1. CdGeAsP (Cc), Ni on Ge's site, in the growth that favours it most: ML-r2SCAN with HSE06 band edges (remark: further charges may be stable) formation energy (charge 0, Fermi level at VBM) 2.10 eV
2. Ag2PtCl6 (Fm-3m), substitutional Br on the Cl site, in the growth limit that most favours this defect: ML-r2SCAN+rVV10 with HSE06 band edges (remark: further charges may be stable) formation energy (charge 0, Fermi level at VBM) 0.18 eV
3. nordenskiöldine (CaSn(BO3)2), substitutional Sb on the Sn site, in the growth limit that most favours this defect: ML-r2SCAN with HSE06 band edges (remark: further charges may be stable) formation energy (charge 0, Fermi level at VBM) 1.08 eV
4. SrGeSe2 (Pmn21), substitutional Sb on the Ge site, in the growth limit that most favours this defect: ML-r2SCAN with HSE06 band edges (remark: further charges may be stable) formation energy (charge 0, Fermi level at VBM) 0.84 eV
5. Ba2GdSbO6 (C2/m), Ba on Gd's site, in the growth that favours it most: ML-r2SCAN with HSE06 band edges (remark: further charges may be stable) formation energy (charge 0, Fermi level at VBM) 2.50 eV
6. RbDyS2 (R-3m), substitutional Mg on the Dy site, in the growth limit that most favours this defect: ML-r2SCAN+rVV10 with HSE06 band edges (remark: further charges may be stable) formation energy (charge 0, Fermi level at VBM) 1.29 eV
7. TeO2 (Fdd2), S on Te's site, in the growth that favours it most: ML-r2SCAN with HSE06 band edges (remark: further charges may be stable) formation energy (charge 0, Fermi level at VBM) 1.40 eV
8. KCu3Re6Te3S8 (R3c), Re vacancy, in the growth limit that most favours this defect: ML-r2SCAN with HSE06 band edges (remark: further charges may be stable) formation energy (charge 0, Fermi level at VBM) 2.54 eV
9. Ba2TaO3N (C2/c), O self-interstitial, in the growth limit that most favours this defect: ML-r2SCAN with HSE06 band edges (remark: further charges may be stable) formation energy (charge 0, Fermi level at VBM) 2.22 eV
10. NaBiMoO4(SO4) (I-4), N on S's site, in the growth that favours it most: ML-r2SCAN with HSE06 band edges (remark: further charges may be stable) formation energy (charge 0, Fermi level at VBM) 3.70 eV
11. PbHg2GaS4 (Pmn21), Pb vacancy, in the growth limit that most favours this defect: ML-r2SCAN with HSE06 band edges (remark: further charges may be stable) formation energy (charge 0, Fermi level at VBM) 1.18 eV
12. AgInZrS4 (Imma), substitutional Sr on the Ag site, in the growth limit that most favours this defect: ML-r2SCAN with HSE06 band edges (remark: further charges may be stable) formation energy (charge 0, Fermi level at VBM) 1.21 eV
13. InAlO3 (P63/mmc), Al on the In site, in the growth limit that most favours this defect: ML-r2SCAN with HSE06 band edges (remark: further charges may be stable) formation energy (charge 0, Fermi level at VBM) 0.61 eV
14. Ca2TiSnSi2O10 (P-1), substitutional Cr on the Sn site, in the growth limit that most favours this defect: ML-r2SCAN with HSE06 band edges (remark: further charges may be stable) formation energy (charge 0, Fermi level at VBM) 0.48 eV
15. Er2HfS5 (Pnma), substitutional Tm on the Er site, in the growth limit that most favours this defect: ML-r2SCAN with HSE06 band edges (remark: further charges may be stable) formation energy (charge 0, Fermi level at VBM) -0.02 eV
16. ordered Hg0.25Zn0.75Te (I-42m), Zn on the Hg site, in the growth limit that most favours this defect: ML-r2SCAN+rVV10 with HSE06 band edges (remark: further charges may be stable) formation energy (charge 0, Fermi level at VBM) -0.01 eV
17. CuSbS2 (Pnma), interstitial Mo, in the growth that favours it most: ML-r2SCAN+rVV10 with HSE06 band edges (remark: further charges may be stable) formation energy (charge 0, Fermi level at VBM) 3.49 eV
18. SrCa2Si3O9 (P3), O self-interstitial, in the growth limit that most favours this defect: ML-r2SCAN with HSE06 band edges (remark: further charges may be stable) formation energy (charge 0, Fermi level at VBM) 2.48 eV
19. ordered Mg0.5Cd0.5Se (P-4m2), substitutional Cl on the Se site, in the growth limit that most favours this defect: ML-r2SCAN+rVV10 with HSE06 band edges (remark: further charges may be stable) formation energy (charge 0, Fermi level at VBM) 1.40 eV
20. CaYCuTeSe2 (Cmcm), substitutional La on the Ca site, in the growth limit that most favours this defect: ML-r2SCAN+rVV10 with HSE06 band edges (remark: further charges may be stable) formation energy (charge 0, Fermi level at VBM) 1.05 eV
21. SiC (P63mc), Zn on Si's site, in the growth that favours it most: ML-r2SCAN with HSE06 band edges (remark: further charges may be stable) formation energy (charge 0, Fermi level at VBM) 4.28 eV
22. KInS2 (I-42d), S on the In site, in the growth limit that most favours this defect: ML-r2SCAN with HSE06 band edges (remark: further charges may be stable) formation energy (charge 0, Fermi level at VBM) 1.90 eV
23. Mg2GaPN4 (Pmn21), C on N's site, in the growth that favours it most: ML-r2SCAN with HSE06 band edges (remark: further charges may be stable) formation energy (charge 0, Fermi level at VBM) 2.23 eV
24. La4Si2O7Se3 (I41/amd), substitutional Pt on the La site, in the growth limit that most favours this defect: ML-r2SCAN with HSE06 band edges (remark: further charges may be stable) formation energy (charge 0, Fermi level at VBM) 2.95 eV